Surrogate-model predictions

Q: What does estimated r²SCAN+rVV10 give for TiSi₂ (010) [Fddd] on a rhombohedral NiS (112̄0) substrate?
A: The separation work is 2.34 J/m2.

Q: What does estimated r²SCAN+rVV10 give for Fm-3m Co2MnSi(111) on Fm-3m Mg2Ge(111) (remark: this method failed a lab check: work of separation)?
A: The separation work is 2.38 J/m2.

Q: What does estimated r²SCAN+rVV10 give for hexagonal Pt₂Si₃ (0001) on a trigonal CaZn₂P₂ (0001) substrate (remark: this method failed a lab check: work of separation)?
A: The separation work is 1.94 J/m2.

Task: estimate the estimated r²SCAN+rVV10 result for monoclinic Hf₂Te (001) on a bcc Li (100) substrate.
Answer: separation work 1.05 J/m2

Q: What does estimated r²SCAN+rVV10 give for cubic HoTl (110) on an orthorhombic YSi (010) substrate?
A: The separation work is 1.72 J/m2.

Task: estimate the estimated r²SCAN+rVV10 result for R-3m Bi4Se3(0001) on Pnma TiSi(001).
Answer: separation work 0.9 J/m2

Q: What does estimated r²SCAN+rVV10 give for CsCl-type PrHg (100) on an orthorhombic K₂Se₃ (010) substrate (remark: this method failed a lab check: work of separation)?
A: The separation work is 2.75 J/m2.

Q: What does estimated r²SCAN+rVV10 give for body-centered tetragonal In (101) on a trigonal MgBe₂N₂ (0001) substrate (remark: this method failed a lab check: work of separation)?
A: The separation work is 0.45 J/m2.